A fitted model's guesses for known or invented materials (not calculations).

formula & space group & theory & estimated onset above band gap [eV] \\
\hline
Br8 K2 Pb1 Ti1 & P2/m & ML-r2SCAN+U shifted to the HSE06 gap & 0.121 \\